* a-B₀.₄₆Si₀.₃₁Al₀.₂₃O₁.₆₅₅: ML-r2SCAN+rVV10 (remark: a learned potential made the glass) density (d) 2.14 g/cm^3
* a-Ge₀.₆₅Al₀.₃₅O₁.₈₂₅: ML-r2SCAN+rVV10 (remark: a learned potential made the glass) density (d) 3.72 g/cm^3
* a-Co₁₂Fe₆₆Ga₁₆Ta₆: ML-r²SCAN (remark: a learned potential made the glass) density (d) 8.69 g/cm^3
* amorphous Ta67La20Al13 oxide: ML-r2SCAN+rVV10 (remark: a learned potential made the glass) density (d) 7.07 g/cm^3
* a-As₂₄Bi₂₅Ge₃₈Si₁₃: ML-r2SCAN+rVV10 (remark: a learned potential made the glass) density (d) 5.83 g/cm^3
* a-GaSiBOxNy (Ga:Si:B = 50:29:21, O:N = 50:50): ML-r2SCAN+rVV10 (remark: a learned potential made the glass) density (d) 3.83 g/cm^3
* a-S₂Sn₂₄Te₇₄: ML-r2SCAN+rVV10 (remark: a learned potential made the glass) density (d) 5.92 g/cm^3
* a-S₅₅Sb₄₅: ML-r2SCAN+rVV10 (remark: a learned potential made the glass) density (d) 4.23 g/cm^3
* amorphous Mo84Ti16: ML-r²SCAN (remark: a learned potential made the glass) density (d) 9.08 g/cm^3
* amorphous Fe48Nb26B10Co16: ML-r²SCAN (remark: a learned potential made the glass) density (d) 8.05 g/cm^3
* amorphous 65.8SiO2–15.5Li2O–8.7Al2O3–9.9SrO (mol%): ML-r2SCAN+rVV10 (remark: a learned potential made the glass) density (d) 2.59 g/cm^3
* amorphous Si57Mg37Ti6 oxide: ML-r2SCAN+rVV10 (remark: a learned potential made the glass) density (d) 2.71 g/cm^3
* a-B₅₃Fe₁₅P₁₁Y₂₁: ML-r²SCAN (remark: a learned potential made the glass) density (d) 4.91 g/cm^3
* a-B₀.₇₈Si₀.₂₂O₁.₆₁: ML-r2SCAN+rVV10 (remark: a learned potential made the glass) density (d) 2.05 g/cm^3
* a-AlHfOxNy (Al:Hf = 73:27, O:N = 88:12): ML-r2SCAN+rVV10 (remark: a learned potential made the glass) density (d) 5.34 g/cm^3
* amorphous Ti55Ni45 oxide: ML-r2SCAN+rVV10 (remark: a learned potential made the glass) density (d) 4.54 g/cm^3
* amorphous Ta51Al49 oxide: ML-r2SCAN+rVV10 (remark: a learned potential made the glass) density (d) 6.00 g/cm^3
* a-Sn₀.₅₃Ta₀.₄₇O₂.₂₃₅: ML-r2SCAN+rVV10 (remark: a learned potential made the glass) density (d) 7.17 g/cm^3
* a-Si₀.₅Zr₀.₃B₀.₂O₁.₉: ML-r2SCAN+rVV10 (remark: a learned potential made the glass) density (d) 3.08 g/cm^3
* a-Nb₀.₆₃Ti₀.₃₇O₂.₃₁₅: ML-r2SCAN+rVV10 (remark: a learned potential made the glass) density (d) 4.22 g/cm^3
* a-Se₅₉Si₈Te₃₃: ML-r2SCAN+rVV10 (remark: a learned potential made the glass) density (d) 4.64 g/cm^3
* a-As₁₄Ge₆₄Se₂₂: ML-r2SCAN+rVV10 (remark: a learned potential made the glass) density (d) 5.01 g/cm^3
* a-As₅Se₇₉Si₇Te₉: ML-r2SCAN+rVV10 (remark: a learned potential made the glass) density (d) 4.23 g/cm^3
* amorphous Ge48W8Se44: ML-r2SCAN+rVV10 (remark: a learned potential made the glass) density (d) 5.21 g/cm^3
* a-Ge₃₆Se₂₅Te₃₉: ML-r2SCAN+rVV10 (remark: a learned potential made the glass) density (d) 5.00 g/cm^3
* a-Si₀.₆₃Sr₀.₂₃P₀.₀₈Zr₀.₀₆O₁.₈₁: ML-r2SCAN+rVV10 (remark: a learned potential made the glass) density (d) 3.04 g/cm^3
* a-Mg₃Se₁₂Te₈₅: ML-r2SCAN+rVV10 (remark: a learned potential made the glass) density (d) 5.57 g/cm^3
* a-Fe₃₇Mo₆₃: ML-r²SCAN (remark: a learned potential made the glass) density (d) 9.37 g/cm^3
* a-Si₀.₇₂Sr₀.₂K₀.₀₈O₁.₆₈: ML-r2SCAN+rVV10 (remark: a learned potential made the glass) density (d) 2.78 g/cm^3
* amorphous Si56B13Co16Ni15: ML-r²SCAN (remark: a learned potential made the glass) density (d) 5.06 g/cm^3
* amorphous Fe66Si20Hf14 oxynitride with 11% N: ML-r2SCAN+rVV10 (remark: a learned potential made the glass) density (d) 5.40 g/cm^3
* a-Co₉₁Ti₉: ML-r²SCAN (remark: a learned potential made the glass) density (d) 8.47 g/cm^3